| Formula | Space group | Case | Method | Remark | Result |
|---|---|---|---|---|---|
| orthorhombic Ga2LiNaB6S13 | Cmm2 | - | ML-r²SCAN | - | m_e* 1.0 m_e |
| orthorhombic Zn4PNCl2 | Aem2 | - | ML-r2SCAN+rVV10 | - | m_e* 0.27 m_e |
| cubic ScPdSb(110) on a rhombohedral Ba3W2O9(01-12) substrate | - | - | ML-r2SCAN+rVV10 with HSE06 band edges | - | barrier height for holes going from the film to the substrate 4.3 eV |
| amorphous Ti50Ta27Al23 oxide | - | - | ML-r2SCAN+rVV10 | a learned potential made the glass | formation energy -3.2 eV per atom |
| trigonal PdNaLiF6 | P-31c | - | ML-r²SCAN | - | hole effective mass m_h* 12 m_e |
| tetragonal Ru3Ni3Co2Zn3O15 | P4122 | - | ML-r2SCAN+U+rVV10 | - | bulk modulus B_0 194 GPa |
| rhombohedral ErKTe2 | R-3m | - | ML-r2SCAN and r2SCAN+rVV10 | - | electronic part of the relative permittivity (ε_el) 5.9 |
| triclinic KCeS2O8 | P-1 | - | ML-r2SCAN+U and HSE06 | - | low-frequency dielectric constant 9 |
| amorphous Ge12Te83S5 | - | - | ML-r2SCAN+rVV10 | a learned potential made the glass | formation energy 0.1 eV per atom |
| a-AlHfYBiOx (Al:Hf:Y:Bi = 43:20:20:17) | - | - | ML-r2SCAN+rVV10 | a learned potential made the glass | density 6.2 g/cc |
| tetragonal MnSrSbF | P4/nmm | (1 1 0) facet, from the bulk band edges | ML-r²SCAN | - | ionization potential 3.8 eV |
| amorphous Se49Y26Al25 oxide | - | - | ML-r²SCAN | a learned potential made the glass | formation energy -2.4 eV per atom |